Approximate values from a learned model for known or invented materials (not first-principles results):

Calculations on ZrVSi in contact with BeTe (110) with ML-r2SCAN meta-GGA yield an energy per unit interface area of 0.49 J/m^2.
Calculations on Nb5Si3 in contact with 4H-SiC (0001) with ML-r2SCAN meta-GGA yield an energy per unit interface area of 2.48 J/m^2.
With ML-r2SCAN meta-GGA, we obtain for LaB6 in contact with InGaP2 (001) an energy per unit interface area of 0.77 J/m^2.
Calculations on LaGe on InAlAs2(001) with ML-r2SCAN meta-GGA yield an energy per unit interface area of -0.55 J/m^2.
Calculations on YRh5 in contact with ZnS (001) with ML-r2SCAN meta-GGA yield an energy per unit interface area of -0.54 J/m^2.
With ML-r2SCAN meta-GGA, we obtain for Ti3Pd5 on O-terminated diamond(001) an energy per unit interface area of -4.25 J/m^2.
With ML-r2SCAN meta-GGA, we obtain for MoN in contact with β-Ga2O3 (001) an energy per unit interface area of -2.15 J/m^2.
With ML-r2SCAN meta-GGA, we obtain for Lu3Si5 in contact with AlN (000-1) an energy per unit interface area of 1.29 J/m^2.
With ML-r2SCAN meta-GGA, we obtain for ZrNi2Ga in contact with Si (110), with H segregation an energy per unit interface area of 0.13 J/m^2.
With ML-r2SCAN meta-GGA, we obtain for Mo2C in contact with F-terminated diamond (111) an energy per unit interface area of -2.69 J/m^2.
With ML-r2SCAN meta-GGA, we obtain for LaC2 in contact with GaN (10-10) an energy per unit interface area of 0.67 J/m^2.
Calculations on HfGe2 on GaN(0001) with ML-r2SCAN meta-GGA yield an energy per unit interface area of 0.56 J/m^2.
With ML-r2SCAN meta-GGA, we obtain for Cu2As in contact with Si (111) an energy per unit interface area of 0.27 J/m^2.
With ML-r2SCAN meta-GGA, we obtain for RhO2 in contact with InGaP2 (001) an energy per unit interface area of -3.17 J/m^2.
With ML-r2SCAN meta-GGA, we obtain for PdCu3 in contact with GaN (000-1) an energy per unit interface area of 1.49 J/m^2.
Calculations on CoSi2 in contact with InAlP2 (001) with ML-r2SCAN meta-GGA yield an energy per unit interface area of 1.44 J/m^2.